Estimates, from a fitted model

# ML-estimated fundamental band gap [electron-volts]; ML-estimated dielectric constant; ML-estimated Debye temperature [K]; ML-estimated energy of formation [eV/atom]
Hf0.85Y0.15O1.909 5.5 21.9 457 -3.85
Ho2MgTe4 1.6 13.4 180 -1.42
Hf6Ta4Ni3H6O22 2.6 15.4 406 -2.62
Ag2Ge0.2Ti1.8O5 2.9 138 386 -2.16
Ag₂BeGeS₄ 2.9 8.6 287 -0.53
Sb₀.₆As₁.₄S₃ 2.1 39.8 209 -0.21
Cd₀.₅In₂.₂₅Ag₀.₁₇₅Na₀.₀₇₅Te₄ 0.8 13.7 157 -0.42
Pr2P4O13 7.3 8.3 418 -3.03
Fe₂Ag₀.₈Cu₀.₂S₃ 0.80 13.7 243 -0.46
Eu4P2O 0.71 22.4 252 -1.87
Pr₅VSi₂Mo₂O₂₀ 3.1 14.1 400 -3.13
GaInAg₂S₄ 2.2 8.8 229 -0.58
InGeS3 2.2 12.7 225 -0.61
GaTe₀.₁₉Se₀.₈₁ 1.9 10.2 206 -0.77
Tb₀.₇Ho₀.₃ScO₃ (Pnma) 5.5 23.5 519 -3.91
Cs3Bi0.3Tl1.7Br9 (P-3m1) 1.9 10.0 110 -1.28